Estimates from a network trained on simulations for known or invented materials

When La<sub>3</sub>TaCo<sub>12</sub> (space group Im-3m) is calculated with ML-r²SCAN, the cohesive energy is 4.60 eV/atom. We ran ML-r²SCAN on ordered Cr<sub>4</sub>Si<sub>0.6</sub>Sn<sub>0.4</sub>S<sub>8</sub> (space group Pban) (at 300 kelvin) and found that its frequency below which heat is carried (50%) is 51.0 cm-1.